# Learned estimates of DFT results

Compound	Symmetry	Method	Incompressibility [GPa]
Li10Pa2SnCS12	P-1	ML-PBEsol	38.0
CrAmOS$_{2}$	C2/m	ML-r²SCAN+U	107
ordered Mg$_{0.75}$Zn$_{0.25}$Te	P1	ML-r²SCAN	39.7
CaLaAlZnNi$_{11}$Ru	R3m	ML-r²SCAN	153
cesium rubidium gold phosphide (Cs$_{3}$RbAu$_{2}$P$_{2}$)	Pm	ML-r²SCAN+rVV10	22.6
cobalt iridium germanide (CoIr$_{3}$Ge$_{4}$)	Pm	ML-r²SCAN	175
RuSi$_{2}$O$_{5}$	C2/m	ML-r²SCAN+U+rVV10	67
manganese hafnium nitride (MnHf$_{5}$N$_{6}$)	C2/m	ML-r²SCAN	259